Rough figures, taken from calculations and perturbed at random.

Result for N on O's site next to interstitial H in rutile SnO2 (P42/mnm), approximate PBE0 level, association energy (N$_{\mathrm{O}}$ (q = 0) + H$_{\mathrm{i}}$ (q = +1) → (N$_{\mathrm{O}}$–H$_{\mathrm{i}}$) (q = +1), energy cost of separating the pair): about -0.04 eV.
Going by approximate DFT-HSE06, the metastable (0/+) thermodynamic transition level above the valence band edge for a S–N defect pair (S$_{\mathrm{C}}$–N$_{\mathrm{i}}$) in 4H-silicon carbide should be 2.71 eV.
Method: approximate PBE0; property: (4-/2-) thermodynamic transition level above the valence band edge; structure: a Si–O defect pair (Si$_{\mathrm{Hf}}$–O$_{\mathrm{i}}$) in ordered Hf$_{0.5}$Zr$_{0.5}$O$_{2}$ (Pc, compositionally ordered alloy) (remark: some electrons of Si_Hf–O_i(-4) may be the host's own; Si_Hf–O_i(-4) may not be converged); value: 5.3 eV.
In the case of a N–H defect pair (N$_{\mathrm{O}}$–H$_{\mathrm{i}}$) in magnesium oxide (remark: N_O–H_i(+4) may not be converged), the association energy (N$_{\mathrm{O}}$ (q = +3) + H$_{\mathrm{i}}$ (q = +1) → (N$_{\mathrm{O}}$–H$_{\mathrm{i}}$) (q = +4), energy cost of separating the pair) from approximate PBE0 is about -0.6 eV.
